rhombohedral potassium molybdate (K₂MoO₄) in No. 148, neutral v_O center, O-rich by ML-r2SCAN → formation energy 5.02 eV